| crystal | space group | case | method | remark | result |
|---|---|---|---|---|---|
| NbSi2/Ga2AsSb(110) stack | - | - | ML-r2SCAN with HSE06 band edges | this method failed a lab check | barrier height ΦBn 0.11 eV |
| HfO2-B2O3-BaO glass (molar ratio 75.1:10.5:14.4) | - | - | ML-r2SCAN meta-GGA | a learned potential made the glass | static dielectric constant ε0 15.1 |
| TaAs2(100) on CuAlS2(110) | - | - | ML-r2SCAN+rVV10 with HSE06 band edges | this method failed a lab check | barrier height ΦBn 1.68 eV |
| MnO4Zn2 | Ima2, orthorhombic | - | ML-r2SCAN+U | - | shear modulus G 64 GPa |
| AlF6Fr2Li | R-3m, rhombohedral | (11-20) surface, from the bulk band edges | ML-r2SCAN meta-GGA | - | ionisation energy 7.96 eV |
| Ca5Al3Zn2Ir3Rh2 | Amm2 | - | ML-r2SCAN meta-GGA | - | bare plasma frequency ωpl 3.08 eV |
| Sr2Zn3Ga6 | Cmcm | (130) surface | ML-r2SCAN meta-GGA | - | E_vac − EF 3.61 eV |
| Cu2O(111) (cuprite structure) covered by Bi(0001) | - | - | ML-r2SCAN+rVV10 | this method failed a lab check | work of separation W_sep 0.76 J/m2 |
| cubic SrZrO3(110)/Sb2Se3(100) interface, lattice match 2 | - | - | ML-r2SCAN+rVV10 | this method failed a lab check | work of separation W_sep 0.48 J/m2 |
| BrOY | P4/nmm, tetragonal | (001) surface, from the bulk band edges | ML-HSE06 hybrid DFT | - | ionisation energy 7.97 eV |
| MgO4Sn | P2/c, monoclinic | (010) surface | ML-RPBE | - | H adsorption energy (RPBE) -0.76 eV |
| a-HfO2–MgPd interface | - | - | ML-r2SCAN meta-GGA | a learned potential made the glass; this method failed a lab check | effective workfunction Φ_eff 3.66 eV |
| WC-type MoP | - | vacancy-mediated P self-diffusion, path: the easiest | ML-r2SCAN on a learned potential's paths | - | barrier height for migration 1.71 eV |
| SiB3(100)/Te2O5(001) interface | - | - | ML-r2SCAN+rVV10 | this method failed a lab check | work of separation W_sep 3.24 J/m2 |
| Ba3Te2Se | P-3m1 | - | ML-r2SCAN and r2SCAN+rVV10 | - | high-frequency dielectric constant 5.19 |
| ZnO/AlGaN (Al fraction 0.375) heterojunction, pseudomorphic on ZnO(0001) | - | - | ML-HSE06 + SOC | this method failed a lab check | conduction band step from ZnO to Al0.375Ga0.625N 0.73 eV |